Learned estimates of DFT results for known or invented materials:

Task: estimate the ML-r2SCAN with HSE06 band edges result for ZrRu$_{2}$ deposited on AlGaSb$_{2}$(110) (remark: this method failed a lab check).
Answer: Schottky barrier Φ$_{n}$ 0.35 eV

Q: What does ML-RPBE give for the (0001) face of KLaCd$_{2}$Te$_{4}$ (P$\bar{3}$m1, trigonal)?
A: The hydrogen adsorption energy calculated with the RPBE functional is 1.45 eV.

Q: What does ML-r2SCAN+rVV10 with HSE06 band edges give for tetragonal La$_{2}$Pd$_{2}$O$_{5}$(110) deposited on rhombohedral RbSmS$_{2}$(10$\bar{1}$4) (remark: 4f levels left out)?
A: The valence band offset E$_{v}$(film) − E$_{v}$(substrate) is -0.23 eV.

Q: What does ML-r2SCAN+rVV10 give for K$_{4}$LaPa$_{3}$TeS$_{8}$ (R3m, rhombohedral)?
A: The ΔH$_{f}$ is -1.85 eV per atom.

Q: What does ML-HSE06 + spin-orbit coupling give for In$_{0.375}$Ga$_{0.625}$As$_{0.5625}$Sb$_{0.4375}$/InGaSb (In content 43.75%) on InAs$_{0.8125}$Sb$_{0.1875}$(001) (remark: this method failed a lab check)?
A: The valence band offset E$_{v}$(first layer) − E$_{v}$(second layer) is -0.24 eV.

Task: estimate the ML-r2SCAN+rVV10 result for LiCuSe (Pnma, orthorhombic).
Answer: CBM effective mass 0.202 mₑ

Task: estimate the ML-r2SCAN+rVV10 with HSE06 band edges result for rhombohedral GeTe(11$\bar{2}$0) deposited on orthorhombic Si$_{2}$CN$_{4}$(100).
Answer: valence band offset E$_{v}$(film) − E$_{v}$(substrate) 2.40 eV

Task: estimate the ML-r2SCAN+rVV10 result for monolayer PtS2 on Sn(101).
Answer: unrelaxed interfacial cleavage energy 0.48 J/m2

Task: estimate the ML-HSE06 result for the (101) surface of Li3PSe4 (Pmn21) (from the bulk band edges).
Answer: ionisation energy 5.96 eV

Task: estimate the ML-r2SCAN+U result for CaGa$_{2}$O$_{4}$ (P4$_{1}$22, tetragonal).
Answer: ΔH$_{f}$ -2.46 eV per atom

Q: What does ML-rev-vdW-DF2 give for LiBaMgSiN$_{3}$ (C2/m, monoclinic)?
A: The ΔH$_{f}$ is -1.05 eV per atom.

Q: What does ML-r²SCAN give for the (0001) surface of Sr3Ga3Ge2SbO14 (P321)?
A: The ionisation energy is 5.44 eV.

Q: What does ML-r2SCAN+rVV10 give for CdZn$_{2}$Te$_{2}$Se (Cmc2$_{1}$, orthorhombic)?
A: The shear modulus is 21.1 GPa.

Task: estimate the ML-r2SCAN with HSE06 band edges result for TiAl deposited on 6H-SiC(000$\bar{1}$) (remark: this method failed a lab check).
Answer: Schottky barrier Φ$_{n}$ 0.63 eV

Q: What does ML-r2SCAN with hybrid band edges give for a film of a-Hf$_{0.8}$Ge$_{0.2}$O$_{2}$ on InAlAs$_{2}$ (remark: a learned potential made the glass; this method failed a lab check)?
A: The CBO (insulator minus the semiconductor) is 1.70 eV.

Q: What does ML-r2SCAN+rVV10 give for Fr$_{2}$YScZn$_{2}$Te$_{6}$ (P1, triclinic)?
A: The CBM effective mass is 0.87 mₑ.

Q: What does ML-r2SCAN+rVV10 give for Ca$_{8}$Cd$_{3}$FeTe$_{12}$ (R3m, rhombohedral)?
A: The bulk modulus B is 37.9 GPa.

Task: estimate the ML model of the study of adsorption in HSE06 (starting from r2SCAN+rVV10's structures) result for the (100) face of Ag$_{2}$NiSnTe$_{4}$ (I$\bar{4}$, tetragonal).
Answer: HSE06 adsorption energy of CO -0.61 eV

Q: What does ML-r2SCAN+rVV10 give for the IrO$_{2}$(100)/Ba(110) interface (remark: this method failed a lab check)?
A: The ideal work of separation (W$_{sep}$) is 3.70 J/m2.

Q: What does ML-r²SCAN give for crystalline IrNb/a-Al$_{2}$O$_{3}$ (remark: a learned potential made the glass; this method failed a lab check)?
A: The Φ$_{m}$,eff is 4.39 eV.

Q: What does ML-r2SCAN with HSE06 band edges give for Rh on Mg's site in MgSiP2 (Pna21) (remark: further charges may be stable)?
A: The trap level E$_{t}$ − E$_{v}$ (0/1-) is 1.46 eV.

Q: What does ML-r2SCAN with HSE06 band edges give for Pd$_{2}$Ga deposited on H-terminated diamond(110) (remark: this method failed a lab check)?
A: The Schottky barrier Φ$_{n}$ is 4.91 eV.

Task: estimate the ML-r2SCAN, quasi-harmonic to first order result for ScBO$_{3}$ (Cm, monoclinic).
Answer: average linear CTE at 300 K (r2SCAN) 4.9 ×10⁻⁶ K⁻¹

Task: estimate the ML-r2SCAN+rVV10 with HSE06 band edges result for tetragonal SnF$_{4}$(001) deposited on rhombohedral RbErS$_{2}$(10$\bar{1}$4), fit 2 (remark: 4f levels left out).
Answer: valence band offset E$_{v}$(film) − E$_{v}$(substrate) -5.29 eV

Task: estimate the ML-r²SCAN result for K4GeO5 (I4).
Answer: CBM effective mass 0.83 mₑ

Task: estimate the ML-r2SCAN+rVV10 with HSE06 band edges result for orthorhombic ScGe(111) on cubic GaP(110) (remark: this method failed a lab check).
Answer: Schottky barrier Φ$_{n}$ 1.15 eV

Task: estimate the ML-r²SCAN result for the (100) face of Hf$_{3}$Fe$_{2}$In (P4/mmm, tetragonal).
Answer: surface energy 2.02 J/m2

Q: What does ML-r²SCAN give for RaRu$_{2}$O$_{6}$ (P$\bar{3}$1m, trigonal)?
A: The average linear thermal expansion coefficient at 300 K is 4.6 ×10⁻⁶ K⁻¹.

Q: What does ML-r²SCAN give for a Vac$_{\mathrm{N}}$[0] center in VFeN$_{2}$ (Pmmn, orthorhombic) (under nitrogen-rich conditions)?
A: The defect formation enthalpy ΔH$_{f}$ is 0.94 eV.

Task: estimate the ML-HSE06 result for ZnNi$_{3}$B$_{4}$O$_{10}$ (P1, triclinic).
Answer: ε$_{inf}$ 3.21

Task: estimate the ML-r2SCAN+rVV10 result for Na$_{5}$AuAs$_{2}$ (Pbam, orthorhombic) (remark: without LO-TO splitting).
Answer: highest-frequency Γ mode without LO–TO splitting 254 cm⁻¹

Q: What does ML-r2SCAN+rVV10 with HSE06 band edges give for Fm-3m BaSe(100) on Ia-3 Tm2O3(110) (remark: 4f levels left out)?
A: The valence band offset E$_{v}$(film) − E$_{v}$(substrate) is 1.69 eV.